Estimates for ideal, clean interfaces

Compound	Method	Work of separation (WoS) [J/m²]
cubic potassium chloride (100) on cubic calcium sulfide (100)	ML-r²SCAN+rVV10	0.27